Estimates, from a fitted model

For each compound: ML-estimated elastic constant C44 [GPa]; ML-estimated average volume per atom [Å³ per atom]; ML-estimated formation enthalpy [eV/atom]; ML-estimated thermal conductivity [W/(cm K)]
KSmBr4: 6.7 34.7 -2.15 0.0072
ZnSc2O4: 86 11.83 -3.33 0.09
Pt20Gd31: 26.8 24.4 -1.01 0.053
Tl0.92Ga0.08: 7.8 28.0 0.01 0.24
BrI5K2Sn: 6.6 40.5 -1.05 0.0040
Ca2TiO4 (R-3): 66 12.90 -3.43 0.035
Mo3Bi5.68Se1.32: 30.6 25.0 -0.08 0.012
RuCs2Cl6: 7.3 29.6 -1.54 0.0073